Surrogate-model predictions

* β-SiC, Ru_C–Cl_C complex: ML-predicted HSE06 (remark: shallow levels aren't counted) (5+/3+) defect level above the top of the valence band 0.48 eV
* HfO2 in Pca21, As on O's site next to Sr on Hf's site: ML-estimated HSE06 (remark: shallow levels aren't counted) (−/3−) defect level above the top of the valence band 3.08 eV
* beta-Ga2O3, Ti_Ga–La_Ga complex: surrogate HSE06 (remark: shallow levels aren't counted) (2+/+) defect level above the top of the valence band 0.3 eV
* alpha-Al2O3 in R-3c, Ca on Al's site next to Ga on O's site: surrogate HSE06 (remark: shallow levels aren't counted) (5+/4+) defect level above the top of the valence band 0 eV
* m-ZrO2, Si_O–Hf_Zr complex: ML-estimated HSE06 (remark: shallow levels aren't counted) (0/−) defect level above the top of the valence band 3.27 eV
* c-BN, V_N–Nb_B complex: ML-estimated HSE06 (remark: shallow levels aren't counted) (−/2−) defect level above the top of the valence band 5.4 eV
* α-quartz SiO2 in P3221, trigonal, H_i–Cu_i complex: ML-predicted HSE06 (remark: shallow levels aren't counted) (0/2−) defect level above the top of the valence band 7.19 eV
* AlN, Y_Al–As_N complex: ML-HSE06 (remark: shallow levels aren't counted) (4+/3+) defect level above the top of the valence band 0.26 eV